crystal & method & remark & result \\
\hline
InAs0.0625P0.9375/AlAs0.25Sb0.75 on InAs0.5625P0.4375(110) & ML-HSE06 + SOC & this method failed a lab check & barrier height for holes going from InAs$_{0.0625}$P$_{0.9375}$ to AlAs$_{0.25}$Sb$_{0.75}$ -0.5 eV \\
In$_{0.75}$Al$_{0.25}$As$_{0.3125}$P$_{0.125}$Sb$_{0.5625}$–Hg$_{0.3125}$Cd$_{0.4375}$Zn$_{0.25}$Te heterointerface, (110) orientation, at the in-plane lattice constant of MgSe$_{0.1875}$Te$_{0.8125}$ & ML-HSE06 + SOC & this method failed a lab check & barrier height for holes going from In$_{0.75}$Al$_{0.25}$As$_{0.3125}$P$_{0.125}$Sb$_{0.5625}$ to Hg$_{0.3125}$Cd$_{0.4375}$Zn$_{0.25}$Te 0.2 eV \\
Al0.0625Ga0.9375As0.5625Sb0.4375/InP on GaAs(001) & ML-HSE06 + SOC & this method failed a lab check & barrier height for holes going from Al$_{0.0625}$Ga$_{0.9375}$As$_{0.5625}$Sb$_{0.4375}$ to InP 0.8 eV \\
MgS0.375Te0.625/Al0.5625Ga0.4375As0.625P0.375 on InP(001) & ML-HSE06 + SOC & this method failed a lab check & barrier height for holes going from MgS$_{0.375}$Te$_{0.625}$ to Al$_{0.5625}$Ga$_{0.4375}$As$_{0.625}$P$_{0.375}$ -0.5 eV \\
Cd$_{0.25}$Zn$_{0.75}$O–Mg$_{0.25}$Cd$_{0.125}$Zn$_{0.625}$O heterointerface, (0001) orientation, at the in-plane lattice constant of Cd$_{0.25}$Zn$_{0.75}$O & ML-HSE06 + SOC & this method failed a lab check & barrier height for holes going from Cd$_{0.25}$Zn$_{0.75}$O to Mg$_{0.25}$Cd$_{0.125}$Zn$_{0.625}$O 0.3 eV \\
In$_{0.1875}$Al$_{0.8125}$Sb–InP heterointerface, (001) orientation, at the in-plane lattice constant of InP & ML-HSE06 + SOC & this method failed a lab check & barrier height for holes going from In$_{0.1875}$Al$_{0.8125}$Sb to InP 1.0 eV \\
ZnTe–In$_{0.5625}$Al$_{0.4375}$As heterointerface, (001) orientation, at the in-plane lattice constant of CdSe$_{0.75}$Te$_{0.25}$ & ML-HSE06 + SOC & this method failed a lab check & barrier height for holes going from ZnTe to In$_{0.5625}$Al$_{0.4375}$As 0.0 eV \\
ZnTe/Al0.625Ga0.375As0.4375Sb0.5625 on In0.75Al0.25As0.3125P0.125Sb0.5625(110) & ML-HSE06 + SOC & this method failed a lab check & barrier height for holes going from ZnTe to Al$_{0.625}$Ga$_{0.375}$As$_{0.4375}$Sb$_{0.5625}$ -0.4 eV \\
InAs$_{0.625}$P$_{0.375}$–In$_{0.875}$Al$_{0.125}$P heterointerface, (001) orientation, at the in-plane lattice constant of GaAs & ML-HSE06 + SOC & this method failed a lab check & barrier height for holes going from InAs$_{0.625}$P$_{0.375}$ to In$_{0.875}$Al$_{0.125}$P 0.5 eV \\
In$_{0.125}$Al$_{0.0625}$Ga$_{0.8125}$Sb–In$_{0.75}$Al$_{0.25}$Sb heterointerface, (001) orientation, at the in-plane lattice constant of Hg$_{0.3125}$Mg$_{0.6875}$Te & ML-HSE06 + SOC & this method failed a lab check & barrier height for holes going from In$_{0.125}$Al$_{0.0625}$Ga$_{0.8125}$Sb to In$_{0.75}$Al$_{0.25}$Sb 0.2 eV \\
In0.625Ga0.375As/GaP0.25Sb0.75 on GaSb(001) & ML-HSE06 + SOC & this method failed a lab check & barrier height for holes going from In$_{0.625}$Ga$_{0.375}$As to GaP$_{0.25}$Sb$_{0.75}$ -0.4 eV \\
Zn$_{0.8125}$Mg$_{0.1875}$S$_{0.0625}$Se$_{0.9375}$–Al$_{0.4375}$Ga$_{0.5625}$As heterointerface, (001) orientation, at the in-plane lattice constant of Si$_{0.875}$Ge$_{0.125}$ & ML-HSE06 + SOC & this method failed a lab check & barrier height for holes going from Zn$_{0.8125}$Mg$_{0.1875}$S$_{0.0625}$Se$_{0.9375}$ to Al$_{0.4375}$Ga$_{0.5625}$As -0.9 eV \\